Estimates, from a fitted model

ML-estimated Young's modulus [GPa]:
Zr3Si0.31Ge0.69C2: 280
CaCd3Ti4O12: 220
Zr1.4Tl2Sn1.6: 110
Ce5Mo2: 45
Cr1.6Co1.4Al: 230
Zr0.9Hf0.1O2: 240
Nb0.05Ti0.95C0.94 (Fm-3m, #225): 460
Nb7Cr6 (R-3m, #166): 190
CuBSiO: 150
TcNbV: 200
Na0.98Sb0.02: 5.0
MnSnAg2: 54
HfScTaNbC4 (Fm-3m, #225): 460
Ti0.6435Hf0.0065Ta0.11V0.24C: 470
Sr2LuTeO6: 180
FeN0.9409Sb0.0291: 180
Zn3Bi2: 40
Al8Ca2Dy: 100
V7Ru0.99Os0.01: 180
Ta0.79Ti0.17V0.034Cr0.006C: 515
LaCdCu2: 64
Sc1.16Yb0.84Si2O7: 200
Co2O3: 290
Co1.9Fe2.1: 220